Estimates for ideal, clean interfaces

Within ML-r2SCAN+rVV10, Fm-3m ThO2(110) on P63/mmc SrAgP(10-10) is found to have a work of separation of 0.69 J m⁻².
PdTe(0001) (P6₃/mmc) on a Na₂S(111) (Fm3̄m) substrate was studied in ML-r2SCAN+rVV10 (remark: this method failed a lab check: work of separation), where its work of separation equals 0.67 J m⁻².
Ir(111) (Fm3̄m) on a Ta(100) (Im3̄m) substrate was studied in ML-r2SCAN+rVV10, where its work of separation equals 5.82 J m⁻².
HfW₂(110) (Fd3̄m) on an InF₃(101̄4) (R3̄c) substrate was studied in ML-r2SCAN+rVV10 (remark: this method failed a lab check: work of separation), where its work of separation equals 3.15 J m⁻².
Within ML-r2SCAN+rVV10, NiS(022̄1) (R3m) on a Nb₄O₅(100) (P4₂/nmc) substrate is found to have a work of separation of 3.37 J m⁻².
Co₂AlSi₂(0001) (P3̄m1) on a FeF₂(001) (P4₂/mnm) substrate was studied in ML-r2SCAN+rVV10 (remark: this method failed a lab check: work of separation), where its work of separation equals 1.39 J m⁻².
Within ML-r2SCAN+rVV10, La₂O₃(011̄1) (P3̄m1) on a Ga₂Te₅(100) (I4/m) substrate is found to have a work of separation of 0.39 J m⁻².
Within ML-r2SCAN+rVV10, NbTe₄(110) (P4/mcc) on an Ag(110) (Fm3̄m) substrate is found to have a work of separation of 1.03 J m⁻².
Na(100) (Im3̄m) on a Pt(111) (Fm3̄m) substrate was studied in ML-r2SCAN+rVV10, where its work of separation equals 2.11 J m⁻².
Within ML-r2SCAN+rVV10, Ni₃P(110) (I4̄) on a Ni₅Ge₃(100) (C2) substrate is found to have a work of separation of 3.07 J m⁻².
Within ML-r2SCAN+rVV10, Ge₂Sb₂Te₅(0001) (P3̄m1) on a Si₃N₄(101̄0) (P6₃/m) substrate is found to have a work of separation of 0.75 J m⁻².
Within ML-r2SCAN+rVV10, Ni(110) (Fm3̄m) on a CuGaSe₂(110) (I4̄2d) substrate (remark: this method failed a lab check: work of separation) is found to have a work of separation of 2.13 J m⁻².
ZrAl₃(101) (I4/mmm) on a CuAlO₂(011̄2) (R3̄m) substrate was studied in ML-r2SCAN+rVV10 (remark: this method failed a lab check: work of separation), where its work of separation equals 1.3 J m⁻².
Within ML-r2SCAN+rVV10, a film of Sr(111) on V-terminated V₃Si(111) (A15 type) (remark: this method has passed no lab check, and failed one on pairs that react) is found to have a work of separation of 1.66 J m⁻².
WN(101̄0) (P6̄m2) on a TlBiTe₂(101̄4) (R3̄m) substrate was studied in ML-r2SCAN+rVV10 (remark: this method failed a lab check: work of separation), where its work of separation equals 0.56 J m⁻².
Ru(101̄0) (P6₃/mmc) on a MoTe₂(0001) (P6₃/mmc) substrate was studied in ML-r2SCAN+rVV10 (remark: this method failed a lab check: work of separation), where its work of separation equals 1.72 J m⁻².
YSi₂(101) (I4₁/amd) on a Ba₃SnO(100) (Pm3̄m) substrate was studied in ML-r2SCAN+rVV10, where its work of separation equals 1.39 J m⁻².
Within ML-r2SCAN+rVV10, Pm-3m MgPd(110) on P63/mcm Y5Ge3(10-10) is found to have a work of separation of 2.37 J m⁻².
Within ML-r2SCAN+rVV10, PdSb₂(110) (Pa3̄) on an InF₃(101̄4) (R3̄c) substrate (remark: this method failed a lab check: work of separation) is found to have a work of separation of 1.01 J m⁻².
YRh₂(100) (Fd3̄m) on a ThTe(110) (Pm3̄m) substrate was studied in ML-r2SCAN+rVV10, where its work of separation equals 3.03 J m⁻².
Within ML-r2SCAN+rVV10, Ta₅B₆(111) (Cmmm) on a Nb₂B₃(010) (Cmcm) substrate is found to have a work of separation of 5.13 J m⁻².
Within ML-r2SCAN+rVV10, SiS₂(010) (Ibam) on a MgGeP₂(001) (I4̄2d) substrate is found to have a work of separation of 0.61 J m⁻².
Within ML-r2SCAN+rVV10, Pd(001) on Sr2TiO4(001) (K2NiF4 structure) (remark: this method failed a lab check: a work of adhesion's change between two substrates) is found to have a work of separation of 1.2 J m⁻².
Sc₃InN(110) (Pm3̄m) on an Au(100) (Fm3̄m) substrate was studied in ML-r2SCAN+rVV10, where its work of separation equals 3.05 J m⁻².